Formula & Symmetry & Theory & Bare plasma frequency ω$_{pl}$ [eV] \\
\hline
ZnPd$_2$La & R$\bar{3}$m, #166 & ML-r2SCAN & 4.6 \\
Al$_2$InAg$_2$ & P4/mbm, #127 & ML-r2SCAN & 6.4 \\
In$_2$PtMg$_6$ & P$\bar{6}$2m, #189 & ML-r2SCAN & 5.5 \\
Al$_7$Ag$_2$Mg$_3$ & R$\bar{3}$m, #166 & ML-r2SCAN & 5.9 \\